Task: estimate the ML-r2SCAN+rVV10 result for K3Rb5Br8 (space group R-3m).
Answer: electron effective mass m* 0.4 m₀

Task: estimate the ML-DFT-r2SCAN result for CaVPH4O8 (space group P21).
Answer: electron effective mass m* 13 m₀

Q: What does ML-DFT-r2SCAN give for cubic rubidium lead mercury fluoride (Rb₂PbHgF₆) (space group Fm3̄m, cubic)?
A: The electron effective mass m* is 0.7 m₀.

Q: What does ML-r2SCAN+rVV10 give for orthorhombic H₁₇C₁₁N₇O₇ (space group P2₁2₁2₁, orthorhombic)?
A: The electron effective mass m* is 13 m₀.

Task: estimate the ML-DFT-r2SCAN result for orthorhombic GeNb₂O₆ (space group Pnma, orthorhombic).
Answer: electron effective mass m* 2.3 m₀

Task: estimate the ML-DFT-r2SCAN result for orthorhombic strontium gallium phosphide (Sr₃Ga₂P₄) (space group Pnnm, orthorhombic).
Answer: electron effective mass m* 0.3 m₀

Task: estimate the ML-r2SCAN+rVV10 result for triclinic GeAsS (space group P1̄, triclinic).
Answer: electron effective mass m* 0.4 m₀

Q: What does ML-r2SCAN+rVV10 give for hexagonal potassium osmium bromide (K₃Os₂Br₉) (space group P6₃/mmc, hexagonal)?
A: The electron effective mass m* is 5 m₀.

Task: estimate the ML-DFT-r2SCAN result for orthorhombic LiCaP₃O₉ (space group Pnma, orthorhombic).
Answer: electron effective mass m* 0.6 m₀

Q: What does ML-r2SCAN+rVV10 give for C6H14MgF8O14 (space group Cc)?
A: The electron effective mass m* is 7 m₀.

Task: estimate the ML-r2SCAN+rVV10 result for monoclinic radium strontium titanium nitride (Ra₃SrTi₄N₈) (space group P2₁/c, monoclinic).
Answer: electron effective mass m* 0.8 m₀

Task: estimate the ML-r2SCAN+rVV10 result for monoclinic TlSmP₂Se₆ (space group P2₁, monoclinic).
Answer: electron effective mass m* 1.2 m₀

Q: What does ML-r2SCAN+U give for monoclinic silver chromium oxide (AgCr₃O₈) (space group C2/m, monoclinic)?
A: The electron effective mass m* is 4 m₀.

Task: estimate the ML-DFT-r2SCAN result for YH6C10N8 (space group P63).
Answer: electron effective mass m* 9 m₀

Task: estimate the ML-DFT-r2SCAN result for Cu2MgSiSe3S (space group Pmn21).
Answer: electron effective mass m* 0.21 m₀

Task: estimate the ML-r2SCAN+rVV10 result for KPbRhCl6 (space group P-31c).
Answer: electron effective mass m* 7 m₀